All results below come from a machine-learned surrogate that estimates what the named method would give; none is a calculation or measurement. Some random noise has been added.

For the dopant-decorated vacancy ZnSnV in Si, we find the ML-estimated HSE06 total binding energy (neutral cluster relative to all its separate neutral parts, positive if bound) to be 3.2 eV.
Estimated pairing energy (neutral pair from neutral constituents, energy released on pairing) for Bi on Ge's site next to interstitial Sc in zinc-blende SiGe (F-43m, an ordered alloy) (ML-estimated HSE06): 0.2 eV.
The ML-estimated HSE06 prediction for the binding energy (neutral defects, > 0 is attractive) of the complex formed by a substitutional As dopant and a substitutional Fe dopant in diamond-cubic germanium (Fd-3m) is about 1.78 eV.
Applied to the vacancy-dopant cluster ZnBe3V in diamond-cubic Ge (remark: all defects neutral), ML-estimated HSE06 gives the overall binding energy as about 2.71 eV.
For interstitial platinum trapped by the Be4V cluster in diamond cubic Si (Fd-3m), the interstitial binding energy (relative to the existing neutral cluster and a distant neutral interstitial, positive if bound) expected from ML-estimated HSE06 is 3.1 eV.
As for a defect pair of an interstitial Mn atom and an interstitial C atom in Ge, the binding energy (positive if they attract) (between neutral defects) with ML-estimated HSE06 comes out at about 2.1 eV.
Result for ruthenium at an interstitial site attached to the dopant-decorated vacancy Mg4V in diamond-cubic Ge (Fd-3m), ML-estimated HSE06 level, capture energy (drop in energy on adding one neutral interstitial to the neutral cluster): 2.7 eV.
